Rough figures, taken from calculations and perturbed at random

Q: What does approximate HSE06 give for substitutional aluminum on the hafnium site adjacent to substitutional titanium on the hafnium site in orthorhombic hafnium oxide (HfO2) in Pca2_1, orthorhombic?
A: The transition level above valence band (-1/-2) is 4.3 eV.

Q: What does approximate HSE06 give for aluminum on a lattice site adjacent to sulfur on a lattice site in c-silicon?
A: The binding energy (positive if they attract) (Al_Si(-1) + S_Si(+2) → Al_Si–S_Si(+1)) is 1.52 eV.